{"formula": "orthorhombic SrRu₂Te₅", "sg": "Pmn2₁", "case": "(110) face, from the bulk band edges", "xc": "ML-DFT (r2SCAN)", "ionization potential [eV]": 4.44}